Estimates, from a fitted model

# ML-estimated linear thermal expansion coefficient [10⁻⁶/K]; ML-estimated point of fusion [K]
cubic FeN2O6 (#205), 19.5 616
Gd0.4Mn0.6, 17.2 1319
Li7Gd2GaO8, 16.6 1583
Fe3Pt5, 10.9 1817
CdCo2O4, 6.8 1835
Al1.002Fe0.003H0.95Li0.05O2, 9.6 1364
CoNiGeO4 (Pnma), 10.1 1700
LaAgSb1.6Sn0.4, 15.6 1455
PbSe0.8S0.2O3, 21.1 1003
Y2.93Ca0.07GaO6, 10.2 2294
GdVLa6O13, 8.9 2195
Hf0.38Ti1.62O4, 7.4 1987
Sr2HoNbO6, 8.5 2695
Mo0.91O2V0.09, 6.5 1753
CaCuPt3O8, 7.8 1523
CrO5Sb, 10.9 1060